Surrogate-model predictions

monoclinic HfO2 (P21/c), Al on Hf's site next to Na on Hf's site
functional: surrogate HSE06
remark: shallow levels aren't counted
Ec − ε(2-/4-): 3.46 eV